Surrogate-model predictions

We ran estimated r2SCAN+rVV10 on the VB2(10-12)/monoclinic HfO2(11-1) interface (remark: this method failed a lab check: work of separation) and found that its work of separation is 1.9 J/m^2.
We ran estimated r2SCAN+rVV10 on the Co2B(101)/HgF2(111) interface (remark: this method failed a lab check: work of separation) and found that its work of separation is 2 J/m^2.